Estimates for ideal, clean interfaces

P4₁2₁2 TeO₂(110) on R3̄m NaHoS₂(0001) was studied in ML-predicted r2SCAN+rVV10, where its work of separation equals 0.93 J/m². Within ML-predicted r2SCAN+rVV10, C2/m TaSb₂(201̄) on R3̄m LiPb(112̄0) is found to have a work of separation of 0.95 J/m². Within ML-predicted r2SCAN+rVV10, Fm3̄m LuS(100) on I4̄m2 KGa₃(112) (remark: this method failed a lab check: work of separation) is found to have a work of separation of 1.15 J/m². Na(110) on VSi2(0001) (C40 structure) was studied in ML-predicted r2SCAN+rVV10 (remark: this method has passed no lab check, and failed one on pairs that react), where its work of separation equals 1.07 J/m². Within ML-predicted r2SCAN+rVV10, P4/mmm PdHg(111) on F-43m TaRuSb(110) (remark: this method failed a lab check: work of separation) is found to have a work of separation of 2.67 J/m². Within ML-predicted r2SCAN+rVV10, I4/mmm WSi₂(001) on F4̄3m ScNiBi(110) (remark: this method failed a lab check: work of separation) is found to have a work of separation of 2.41 J/m². Fm-3m ScSb(100) on Cmcm HfGe2(001) was studied in ML-predicted r2SCAN+rVV10, where its work of separation equals 1.26 J/m². Within ML-predicted r2SCAN+rVV10, Fm3̄m ZrO₂(111) on P3̄m1 SrMg₂N₂(0001) is found to have a work of separation of 1.82 J/m². Pm-3m HoHg(110) on I4/mmm ZrAl3(001) was studied in ML-predicted r2SCAN+rVV10, where its work of separation equals 2.34 J/m². Within ML-predicted r2SCAN+rVV10, P6₃/mmc Zr(101̄0) on P4/mcc TaTe₄(100) is found to have a work of separation of 2.32 J/m². Within ML-predicted r2SCAN+rVV10, Pm3̄m ThRh₃(110) on Fm3̄m Al(111) is found to have a work of separation of 4.73 J/m². Pnnm CrB4(101) on Im-3m W(111) was studied in ML-predicted r2SCAN+rVV10, where its work of separation equals 4.58 J/m².